Rough figures, taken from calculations and perturbed at random.

Next is P migration by the vacancy mechanism in InGaAs2 (P-4m2, ordered zinc-blende, on As's site, paired with a vacancy of As, charge +1), where approximate r2SCAN puts the migration barrier (within the (0 0 1) plane) at 2.88 eV.
For a PbI2/HfS2 van der Waals heterostructure (remark: this method failed a lab check: barrier for holes), approximate r2SCAN+rVV10 with HSE06 band edges gives the hole barrier from the lower sheet into the upper as about 0.14 eV.
The segregation energy (from the interior of Ge) that approximate r2SCAN assigns to Se in place of Ge at the interface of GaAs on Ge(001) (0.78×10¹⁴ per cm²) is about -0.40 eV.
For the binding energy (positive if they attract) (between neutral defects) of Ge on C's site next to interstitial H in C (Fd-3m) (remark: Ge_C–H_i(0) is lower with its parts further apart), approximate HSE06 yields -0.7 eV.
Here the metastable transition level below conduction band (-2/-3) for Li on Ga's site next to Li on Ga's site in β-Ga2O3 (C2/m) is given by approximate HSE06 as 2.58 eV.
If approximate HSE06 is used for interstitial cobalt diffusion in hexagonal lanthanum(III) oxide (P-3m1, #164, charge state +1, unpaired electrons: 2), the resulting migration barrier (within the (0 0 1) plane) is 0.82 eV.
Going by approximate r2SCAN, the migration barrier (in all three dimensions) for interstitial bromine diffusion in tetragonal strontium titanium oxide (I4/mcm, #140, charge state -1) (remark: r2SCAN's barrier changed by +0.34 eV from the smaller supercell to the larger, so it may not be converged in the cell's size) should be about 2.6 eV.
Checked the approximate r2SCAN+rVV10 with HSE06 band edges valence offset (film less substrate) for P4/nmm WO3(001) with a C2/c BiVO4(010) overlayer and got about 0.11 eV.
When a zinc–carbon defect pair (Zn_Ga–C_O) in monoclinic gallia is treated with approximate HSE06, the binding energy (positive if they attract) (between neutral defects) is 1.52 eV.
Turning to the AlP1−xSbx (x = 0.875)/GaSb interface, pseudomorphic on InAs(110), the approximate HSE06+SOC electron barrier from the first layer into the second amounts to about -0.36 eV.
The approximate r2SCAN value of the metastable transition level above valence band (-1/-2) for O on N's site next to interstitial N in wurtzite GaN (P63mc) (remark: O_N–N_i(-2) has rearranged away from the named sites) is 1.5 eV.
Going by approximate r2SCAN, the lowest energy found relative to the nearest pair (charge +1, 4.78 Å apart) for Al on Ga's site next to F on O's site in InGaZnO4 (P2/m, an ordered alloy) should be 0.05 eV.
Going by approximate HSE06, the transition level above valence band (+2/+1) for a strontium–lanthanum defect pair (Sr_Hf–La_Zr) in HZO (HfZrO4) (Pc, #7, ordered alloy) (remark: the host may rearrange around La_Zr–Sr_Hf(+2); the host may rearrange around La_Zr–Sr_Hf(+1)) should be 0.51 eV.
Using approximate r2SCAN, we find that the lowest energy found relative to the nearest pair (charge -2, 4.09 Å apart) for a nitrogen–gallium defect pair (N_O–Ga_Hf) in HZO (HfZrO4) (Pc, #7, ordered alloy) is about -0.09 eV.
Applied to Mg in place of Ge or Si at the interface of Si on Si0.75Ge0.25(001) (1.66×10¹⁴ per cm²) (remark: the alloy is an ordered stand-in), approximate r2SCAN gives the partition energy (inside Si less inside Si0.75Ge0.25) as 0.17 eV.
If you need the migration barrier (in all three dimensions) for Cl migration by the interstitial mechanism in CdTe (F-43m, zinc-blende, charge +1), approximate r2SCAN gives 0.57 eV.
With exchange and correlation described by approximate HSE06+SOC, the electron barrier from the first layer into the second for the AlAs1−xPx (x = 0.875)/InxGa1−xAs (x = 0.1875) interface, pseudomorphic on GaAs(001) is 0.03 eV.
Q: What is the approximate r2SCAN binding energy (positive if they attract) (Hf_Ga(+1) + S_O(+4) → Hf_Ga–S_O(+5)) for a sulfur–hafnium defect pair (S_O–Hf_Ga) in β-gallia (C2/m, #12) (remark: Hf_Ga–S_O(+5) may not be converged; the host may rearrange around Hf_Ga–S_O(+5); S_O(+4) may not be converged; the host may rearrange around S_O(+4))? A: about -1.73 eV.
